Si0.76Mg0.24OxNy glass (N/(N+O) = 0.12) / ML-r²SCAN (remark: a learned potential made the glass) / energy of formation: -2.65 eV/atom
amorphous Al56Si24Y20 oxide / ML-r²SCAN (remark: a learned potential made the glass) / energy of formation: -3.22 eV/atom
amorphous Si69Ta31 oxynitride with 37% N / ML-r²SCAN (remark: a learned potential made the glass) / energy of formation: -2.12 eV/atom
Ge20Se59Te21 glass / ML-r²SCAN+D3 (remark: a learned potential made the glass) / energy of formation: -0.07 eV/atom
amorphous Y60Ta28Si12 oxide / ML-r²SCAN (remark: a learned potential made the glass) / energy of formation: -3.42 eV/atom
Si0.81La0.19OxNy glass (N/(N+O) = 0.27) / ML-r²SCAN (remark: a learned potential made the glass) / energy of formation: -2.50 eV/atom
Si0.65Mg0.23Sc0.12OxNy glass (N/(N+O) = 0.36) / ML-r²SCAN (remark: a learned potential made the glass) / energy of formation: -2.29 eV/atom
Si0.57Ta0.3Sc0.13O2.085 glass / ML-r²SCAN (remark: a learned potential made the glass) / energy of formation: -3.01 eV/atom